Formula & Symmetry & Case & Theory & Defect formation energy [eV] \\
\hline
cubic Mn$_{2}$WGa & Fm$\bar{3}$m, #225 & neutral Ga vacancy (V$_\text{Ga}$), Ga-rich & ML-r2SCAN & 2.15 \\
monoclinic NiBi$_{6}$S$_{9}$ & C2/m, #12 & neutral Bi vacancy (V$_\text{Bi}$), Bi-rich & ML-r2SCAN+rVV10 & 0.54 \\
tetragonal V$_{3}$N$_{2}$ & P4/m, #83 & neutral vanadium vacancy (Vac$_\text{V}$), V-rich & ML-r2SCAN & 2.06 \\
Ag2InBSe4 & I-4 & neutral Ag vacancy, Ag-rich & ML-r2SCAN+rVV10 & 0.39 \\
orthorhombic Sc$_{3}$MgRu & Pmma, #51 & neutral Ru vacancy (V$_\text{Ru}$), Ru-rich & ML-r2SCAN+rVV10 & 2.33 \\
TiB2 & R-3m & neutral B vacancy, B-rich & ML-r2SCAN & 3.28 \\
CuCd2IrO6 & P21/c & neutral O vacancy, O-rich & ML-r2SCAN & 2.04 \\
Ca2As2O7 & C2/m & neutral O vacancy, O-rich & ML-r2SCAN & 2.25 \\
tetragonal In$_{2}$SnSe & I$\bar{4}$2d, #122 & neutral Se vacancy (V$_\text{Se}$), Se-rich & ML-r2SCAN+rVV10 & 2.80 \\
monoclinic Ti$_{8}$C$_{3}$Se$_{2}$ & C2/m, #12 & neutral Se vacancy (V$_\text{Se}$), Se-rich & ML-r2SCAN & 4.07 \\
orthorhombic CrUS$_{3}$ & Pnma, #62 & neutral S vacancy (V$_\text{S}$), S-rich & ML-r2SCAN & 3.21 \\
AgCoSc4O8 & R-3m & neutral O vacancy, O-rich & ML-r2SCAN & 4.14 \\
Pr2NiGa12 & P4/nbm & neutral Ga vacancy, Ga-rich & ML-r2SCAN & 0.64 \\
monoclinic Cs$_{2}$Au$_{2}$Ag$_{3}$ & C2/m, #12 & neutral Cs vacancy (V$_\text{Cs}$), Cs-rich & ML-r2SCAN & 1.39 \\
rhombohedral Ca$_{7}$Nb$_{6}$Te$_{21}$ & R$\bar{3}$, #148 & neutral Ca vacancy (V$_\text{Ca}$), Ca-rich & ML-r2SCAN & 4.03 \\
hexagonal ScIn$_{2}$N$_{3}$ & P6$_{3}$mc, #186 & neutral N vacancy (V$_\text{N}$), N-rich & ML-r2SCAN & 1.05 \\